Estimated by a model fitted to DFT

Formula, Symmetry, Case, Theory, Remark, Result
rhombohedral LaAlO3, R-3c, Ba on La's site next to interstitial Ni, ML-predicted hybrid DFT (HSE06), shallow levels aren't counted, acceptor level (0/−1) below Ec 1.66 eV
m-O2Zr, -, W replacing Zr adjacent to the H interstitial (W_Zr–H_i), ML-predicted hybrid DFT (HSE06), shallow levels aren't counted, acceptor level (0/−1) below Ec 0.81 eV
h-BN, P63/mmc, Lu replacing B adjacent to Sc replacing B (Lu_B–Sc_B), ML-hybrid DFT (HSE06), shallow levels aren't counted, acceptor level (0/−1) below Ec 0.8 eV
tetragonal SrTiO3, I4/mcm, Fe on Ti's site next to Sc on Ti's site, surrogate hybrid DFT (HSE06), shallow levels aren't counted, donor level (+1/0) below Ec 2.93 eV